Rough figures, taken from calculations and perturbed at random

HfZrO4 in Pc, Al on Zr's site next to F on O's site, an ordered alloy by approximate HSE06 → transition level ε(+/0) measured from the VBM 0.9 eV
ferroelectric orthorhombic hafnium dioxide, hafnium vacancy neighboring hafnium-site titanium (V_Hf–Ti_Hf) by approximate HSE06 (remark: the host may rearrange around Ti_Hf–v_Hf(-1); Ti_Hf–v_Hf can rearrange into a lower defect) → transition level ε(−/2−) measured from the VBM 1.87 eV
bulk 2H-tungsten disulphide in P6_3/mmc, #194, argon diffusing interstitially, net charge 0 by approximate r2SCAN (remark: r2SCAN's barrier changed by -0.38 eV from the smaller supercell to the larger, so it may not be converged in the cell's size) → migration energy for two-dimensional diffusion in the (0 0 1) plane 1.72 eV
cubic diamond (carbon), substitutional nitrogen neighboring substitutional arsenic (N_C–As_C) by approximate HSE06 → E_bind for (As_C–N_C)^{×} formed from As_C^{•} + N_C′ (energy released on pairing) 2.14 eV
baddeleyite (zirconium oxide), oxygen self-interstitial neighboring zirconium-site tantalum (O_i–Ta_Zr) by approximate HSE06 → E_bind for neutral pair from neutral constituents (energy released on pairing) 2.02 eV
HfSiO4 in I41/amd, Ti on Hf's site next to a vacancy of Si by approximate HSE06 (remark: Ti_Hf–v_Si can rearrange into a lower defect; v_Si can rearrange into a lower defect) → E_bind for (Ti_Hf–V_Si)′ formed from Ti_Hf^{×} + V_Si′ (energy released on pairing) 0.38 eV
sinoite (disilicon dinitride oxide), interstitial hydrogen atom neighboring an oxygen antisite on the nitrogen site (H_i–O_N) by approximate HSE06 (remark: the host may rearrange around O_N–H_i(-2)) → transition level ε(0/2−) measured from the VBM 5.83 eV
β-Si3N4 in P63/m, C on Si's site next to interstitial O by approximate HSE06 (remark: C_Si–O_i(-4) can rearrange into a lower defect; some electrons of C_Si–O_i(-4) may be the host's own; C_Si–O_i(-4) may not be converged; C_Si–O_i can rearrange into a lower defect) → transition level ε(2−/4−) measured from the VBM 5.16 eV
beta-Ga2O3 in C2/m, Ge on Ga's site next to Zr on Ga's site by approximate HSE06 → E_bind for Fermi energy at the conduction band edge (energy released on pairing) -0.38 eV
2H-aluminium nitride, aluminum-site silicon neighboring aluminum-site gallium (Si_Al–Ga_Al) by approximate HSE06 → E_bind for (Ga_Al–Si_Al)′ formed from Ga_Al^{×} + Si_Al′ (energy released on pairing) -0.21 eV
A-type lanthanum(III) oxide, oxygen self-interstitial neighboring oxygen-site fluorine (O_i–F_O) by approximate HSE06 (remark: F_O–O_i(-1) has rearranged away from the named sites; the host may rearrange around F_O–O_i(-3)) → transition level ε(−/3−) measured from the VBM 4.89 eV
corundum (aluminium oxide), aluminum-site titanium neighboring aluminum-site silicon (Ti_Al–Si_Al) by approximate HSE06 → transition level ε(+/0) measured from the VBM 6.12 eV
BAs in F-43m, He migration by the interstitial mechanism, zinc-blende, charge 0 by approximate HSE06 → migration barrier for 3D diffusion 0.96 eV
zincblende gallium(III) antimonide in F-43m, #216, antimony vacancy neighboring gallium-site zinc (V_Sb–Zn_Ga) by approximate HSE06 (remark: the host may rearrange around Zn_Ga–v_Sb(-2); v_Sb(-1) can rearrange into a lower defect; v_Sb can rearrange into a lower defect) → E_bind for (Zn_Ga–V_Sb)′′ formed from Zn_Ga′ + V_Sb′ (energy released on pairing) 0.44 eV
low quartz (silicon dioxide), silicon-site magnesium neighboring silicon-site arsenic (Mg_Si–As_Si) by approximate HSE06 (remark: the host may rearrange around As_Si–Mg_Si(+2); the host may rearrange around Mg_Si(+1); a lower state of Mg_Si(+1) may be missing) → E_bind for Fermi energy at the valence band edge (energy released on pairing) 0.47 eV
zinc-blende GaP in F-43m, Te on P's site next to a vacancy of Ga by approximate HSE06 (remark: v_Ga can rearrange into a lower defect) → E_bind for (Te_P–V_Ga)^{•} formed from Te_P^{•} + V_Ga^{×} (energy released on pairing) 1.32 eV